Machine-learning estimates, not calculations

An extra F atom between lattice sites as a nearest neighbour of Y occupying one Hf site in HfZrO4 (Pc) (an ordered alloy) was studied in estimated HSE06, where its binding energy (positive if they attract) (between neutral defects) equals 1 eV.

The nearest-neighbour pair of interstitial Co and a single O atom replacing N in wurtzite AlN was studied in ML-predicted HSE06, where its E_B (neutral) equals 1.6 eV.

N in an interstitial position next to vanadium in an interstitial position in 2H-MoS2 was studied in ML-estimated hybrid DFT (HSE06), where its association energy (energy cost of separating the pair) for (N_{i}–vanadium_{i})^+ formed from N_{i}^0 + vanadium_{i}^+ equals 1.71 eV.

Within ML-estimated HSE06, Li at an interstitial site immediately neighbouring one S atom in place of a host Si atom in silicon is found to have a binding energy (positive if they attract) (S_Si(0) + Li_i(+1) → S_Si–Li_i(+1)) of 0.69 eV.